Machine-learning estimates, not calculations

α-Al2O3 (R-3c), Na on Al's site next to interstitial vanadium (V, which isn't a vacancy) | ML-estimated HSE06 | pair binding energy for Na_Al²⁻ + vanadium_i⁺ -> (Na_Al–vanadium_i)⁻ (positive means attraction) 1.35 eV
bulk 2H-WSe2 (P63/mmc, hexagonal), P interstitial migration, q = +1 | ML-HSE06 | migration barrier 1.1 eV
fluorite CeO2, defect pair of substitutional Be on the Ce site and a vacancy on the O sublattice | ML-HSE06 (remark: shallow levels aren't counted) | trap level E_t − E_v (2+/0) 1.13 eV
4H-SiC (P63mc, hexagonal), vacancy-mediated Lu diffusion on the C sublattice, q = -1 | ML-estimated r2SCAN | migration barrier 4.98 eV